Neural-network predictions for real and hypothetical materials (not simulated directly):

Q: What does ML-r2SCAN+rVV10 give for SrN [C2/m, #12] (remark: without LO-TO splitting)?
A: The maximum zone-center phonon frequency (no LO-TO splitting) is 1537 1/cm.

Q: What does ML-DFT (r2SCAN) give for the Ta impurity in Al at T = 750 K?
A: The grain-boundary segregation free energy ΔG$_{seg}$ is -0.3 eV.

Q: What does ML-hybrid DFT (HSE06) give for TlCaCl$_3$ [Cmcm, #63]?
A: The predicted bandgap energy is 5.1 eV.

Task: estimate the ML-r2SCAN+U result for LiCa$_2$FeO$_6$ [Pmna, #53].
Answer: shear modulus of elasticity 45 GPa

Task: estimate the ML-HSE06 + spin-orbit coupling result for In0.5Ga0.5As/Al0.875Ga0.125As0.6875Sb0.3125 on InP(001) (remark: this method failed a lab check).
Answer: ΔE$_v$ (In$_{0.5}$Ga$_{0.5}$As relative to Al$_{0.875}$Ga$_{0.125}$As$_{0.6875}$Sb$_{0.3125}$) 0.1 eV

Q: What does ML-r2SCAN+rVV10 give for C$_{10}$H$_{17}$In$_7$O$_2$ [P$\bar{1}$, #2]?
A: The electron effective mass is 0.7 m_0.

Task: estimate the ML-r2SCAN, quasi-harmonic to first order result for Hf$_4$BPRh$_{10}$Au$_2$ [P4/nmm, #129].
Answer: r2SCAN-calculated average linear thermal expansivity at T = 300 K 8 ×10⁻⁶ K⁻¹

Q: What does ML-DFT (r2SCAN) give for Ca6GaFe3Mo4O24 [R-3]?
A: The electron effective mass is 4 m_0.

Q: What does ML-hybrid DFT (HSE06) give for Al on Si's site in ZnSiAs2 [I-42d] (remark: further charges may be stable)?
A: The (0/−) CTL above the VBM is 0.0 eV.

Q: What does ML-hybrid DFT (HSE06) give for BaMn$_2$(BO$_3$)$_2$(011) surface [P2$_1$2$_1$2$_1$, #19] (from the bulk band edges)?
A: The valence band maximum below the vacuum level is 4.9 eV.

Task: estimate the ML-DFT (r2SCAN) result for Ba$_6$Y$_2$Ga$_4$O$_{15}$ [P2/c, #13].
Answer: effective mass of holes 9 m_0

Q: What does ML-r2SCAN+rVV10 with HSE06 band edges give for the SrF$_2$(111)/Rh(001) interface?
A: The n-SBH is 3.8 eV.

Task: estimate the ML-DFT (r2SCAN) result for largely disordered Au$_3$Al deposited on amorphous ZrO$_2$ (remark: a learned potential made the glass).
Answer: work of separation W$_{sep}$ without relaxation 1.7 J/m2

Q: What does ML-r2SCAN+rVV10 give for Li2AlMoO4 [R-3m]?
A: The predicted bandgap energy is 2.0 eV.

Task: estimate the ML-r2SCAN+U and HSE06 result for Ba$_3$NiSb$_2$O$_9$ [P3, #143].
Answer: static dielectric constant ε$_0$ 17

Task: estimate the ML-r2SCAN+U result for CoFeIn$_2$AlO$_7$ [P6$_3$mc, #186].
Answer: effective mass of holes 8 m_0